Surrogate-model predictions for possibly hypothetical materials (not first-principles results).

Calculations on a-Zr$_{0.7}$Si$_{0.3}$O$_2$ deposited on 4H-SiC with ML-r²SCAN with hybrid band edges (remark: a learned potential made the glass; this method failed a lab check) yield an electron barrier of 0.91 eV.
Calculations on a-Ho$_{0.6}$Sc$_{0.4}$O$_{1.5}$ deposited on AlGaAs$_2$ with ML-r²SCAN with hybrid band edges (remark: a learned potential made the glass; this method failed a lab check; 4f levels left out) yield an electron barrier of 1.25 eV.
Calculations on a-LaO$_{1.09}$N$_{0.27}$ deposited on Ge with ML-r²SCAN with hybrid band edges (remark: a learned potential made the glass; this method failed a lab check) yield an electron barrier of 1.70 eV.
Calculations on a-Hf$_{0.6}$Sc$_{0.4}$O$_{1.8}$ deposited on 4H-SiC with ML-r²SCAN with hybrid band edges (remark: a learned potential made the glass; this method failed a lab check) yield an electron barrier of 0.77 eV.
With ML-r²SCAN with hybrid band edges, we obtain for a-La$_{0.7}$Al$_{0.3}$O$_{1.5}$ deposited on Si (remark: a learned potential made the glass; this method failed a lab check) an electron barrier of 1.98 eV.
Calculations on a-Nd$_{0.8}$Si$_{0.2}$O$_{0.97}$N$_{0.42}$ deposited on GaN with ML-r²SCAN with hybrid band edges (remark: a learned potential made the glass; this method failed a lab check; 4f levels left out) yield an electron barrier of 1.18 eV.
With ML-r²SCAN with hybrid band edges, we obtain for amorphous Hf0.7Mg0.3S1.7 on SiGe (remark: a learned potential made the glass; this method failed a lab check) an electron barrier of 1.27 eV.
With ML-r²SCAN with hybrid band edges, we obtain for a-Er$_{0.6}$Sc$_{0.4}$O$_{1.5}$ deposited on GaN (remark: a learned potential made the glass; this method failed a lab check; 4f levels left out) an electron barrier of 1.51 eV.
With ML-r²SCAN with hybrid band edges, we obtain for amorphous Ti0.8Si0.2O1.71N0.19 on GaN (remark: a learned potential made the glass; this method failed a lab check) an electron barrier of 0.82 eV.
Calculations on a-Ti$_{0.5}$Mg$_{0.5}$O$_{0.91}$N$_{0.39}$ deposited on InGaAs$_2$ with ML-r²SCAN with hybrid band edges (remark: a learned potential made the glass; this method failed a lab check) yield an electron barrier of 1.71 eV.
With ML-r²SCAN with hybrid band edges, we obtain for a-Nd$_{0.6}$B$_{0.4}$O$_{1.09}$N$_{0.27}$ deposited on 4H-SiC (remark: a learned potential made the glass; this method failed a lab check; 4f levels left out) an electron barrier of 0.60 eV.
With ML-r²SCAN with hybrid band edges, we obtain for a-Ta$_{0.9}$Al$_{0.1}$S$_{1.75}$N$_{0.44}$ deposited on Si (remark: a learned potential made the glass; this method failed a lab check) an electron barrier of 0.68 eV.
Calculations on a-Si$_{0.9}$B$_{0.1}$O$_{1.95}$ deposited on MoS$_2$ monolayer with ML-r²SCAN with hybrid band edges (remark: a learned potential made the glass; this method failed a lab check) yield an electron barrier of 3.33 eV.
With ML-r²SCAN with hybrid band edges, we obtain for a-Sc$_{0.7}$Sn$_{0.3}$O$_{1.65}$ deposited on GaN (remark: a learned potential made the glass; this method failed a lab check) an electron barrier of 0.60 eV.
Calculations on a-Ga$_{0.5}$Si$_{0.5}$O$_{0.39}$N$_{0.91}$ deposited on Si with ML-r²SCAN with hybrid band edges (remark: a learned potential made the glass; this method failed a lab check) yield an electron barrier of 0.67 eV.
Calculations on a-Zn$_2$Ga$_2$O$_5$ deposited on GaN with ML-r²SCAN with hybrid band edges (remark: a learned potential made the glass; this method failed a lab check) yield an electron barrier of -0.01 eV.
With ML-r²SCAN with hybrid band edges, we obtain for a-Hf$_{0.7}$Tm$_{0.3}$O$_{1.85}$ deposited on Ga$_2$AsP (remark: a learned potential made the glass; this method failed a lab check; 4f levels left out) an electron barrier of 1.70 eV.
Calculations on a-Zn$_{0.7}$Mg$_{0.3}$O deposited on GaN with ML-r²SCAN with hybrid band edges (remark: a learned potential made the glass; this method failed a lab check) yield an electron barrier of -0.34 eV.
With ML-r²SCAN with hybrid band edges, we obtain for a-Zr$_{0.6}$Si$_{0.4}$O$_2$ deposited on Ge (remark: a learned potential made the glass; this method failed a lab check) an electron barrier of 2.81 eV.
Calculations on a-Ga$_{0.5}$Zn$_{0.5}$O$_{0.91}$N$_{0.23}$ deposited on GaN with ML-r²SCAN with hybrid band edges (remark: a learned potential made the glass; this method failed a lab check) yield an electron barrier of -0.18 eV.
With ML-r²SCAN with hybrid band edges, we obtain for a-B$_{0.9}$Si$_{0.1}$O$_{1.13}$N$_{0.28}$ deposited on GaSb (remark: a learned potential made the glass; this method failed a lab check) an electron barrier of 4.04 eV.
Calculations on amorphous Be0.5Nb0.5O1.5N0.17 on monolayer MoS2 with ML-r²SCAN with hybrid band edges (remark: a learned potential made the glass; this method failed a lab check) yield an electron barrier of 0.87 eV.
Calculations on amorphous B0.7Ti0.3O1.65 on 4H-SiC with ML-r²SCAN with hybrid band edges (remark: a learned potential made the glass; this method failed a lab check) yield an electron barrier of 0.89 eV.
With ML-r²SCAN with hybrid band edges, we obtain for amorphous Be0.9Si0.1O1.1 on monolayer MoTe2 (remark: a learned potential made the glass; this method failed a lab check) an electron barrier of 3.10 eV.
Calculations on a-TiZrO$_4$ deposited on InAlAs$_2$ with ML-r²SCAN with hybrid band edges (remark: a learned potential made the glass; this method failed a lab check) yield an electron barrier of 0.70 eV.
With ML-r²SCAN with hybrid band edges, we obtain for a-Hf$_{0.6}$Ta$_{0.4}$O$_{2.2}$ deposited on GaN (remark: a learned potential made the glass; this method failed a lab check) an electron barrier of 1.59 eV.
Calculations on a-Hf$_{0.9}$Be$_{0.1}$O$_{1.9}$ deposited on AlGaAs$_2$ with ML-r²SCAN with hybrid band edges (remark: a learned potential made the glass; this method failed a lab check) yield an electron barrier of 1.39 eV.
Calculations on a-Be$_{0.9}$Mg$_{0.1}$O deposited on Ga$_2$AsP with ML-r²SCAN with hybrid band edges (remark: a learned potential made the glass; this method failed a lab check) yield an electron barrier of 2.78 eV.
Calculations on a-Er$_2$Si$_2$O$_7$ deposited on 4H-SiC with ML-r²SCAN with hybrid band edges (remark: a learned potential made the glass; this method failed a lab check; 4f levels left out) yield an electron barrier of 1.58 eV.
With ML-r²SCAN with hybrid band edges, we obtain for amorphous Ga0.8Zr0.2O1.6 on 4H-SiC (remark: a learned potential made the glass; this method failed a lab check) an electron barrier of -0.51 eV.
Calculations on a-Ho$_{0.5}$Zr$_{0.5}$O$_{1.07}$N$_{0.46}$ deposited on 4H-SiC with ML-r²SCAN with hybrid band edges (remark: a learned potential made the glass; this method failed a lab check; 4f levels left out) yield an electron barrier of -0.20 eV.
With ML-r²SCAN with hybrid band edges, we obtain for amorphous Si0.7Y0.3O1.85 on 4H-SiC (remark: a learned potential made the glass; this method failed a lab check) an electron barrier of 2.11 eV.